Machine-learning estimates, not calculations

compound  functional  remark  W_sep [J/m2]
P-3m1 CaI2(0001) on Fd-3m C(111)  surrogate r2SCAN+rVV10  -  0.5
Pt(001) on top of OsB2(110)  surrogate r2SCAN+rVV10  this method has passed no lab check, and failed one on pairs that react  4.46
Au(100) on a Sr3P4(100) substrate  surrogate r2SCAN+rVV10  this method failed a lab check: work of separation  1.81
Pt(110) on a Zr2InN(0001) substrate  surrogate r2SCAN+rVV10  -  6.07
Dy(10-10) on a KYS2(10-14) substrate  surrogate r2SCAN+rVV10  this method failed a lab check: work of separation  0.94
Y2BiO2(103) on a TiRu(111) substrate  surrogate r2SCAN+rVV10  -  2.4
NbIr(101) on a TiSb2(112) substrate  surrogate r2SCAN+rVV10  -  2.91
TaGe2(10-10) on a trigonal SiO2(01-11) substrate  surrogate r2SCAN+rVV10  this method failed a lab check: work of separation  2.22
V(110) on C(0001) (graphite structure)  surrogate r2SCAN+rVV10  this method failed its lab check  1.75
TaB2(0001) on a Hf2Si(101) substrate  surrogate r2SCAN+rVV10  -  4.41
Sc2C(01-11) on an YPt2(111) substrate  surrogate r2SCAN+rVV10  -  3.01
Pm(0001) on a CuS(0001) substrate  surrogate r2SCAN+rVV10  -  4.46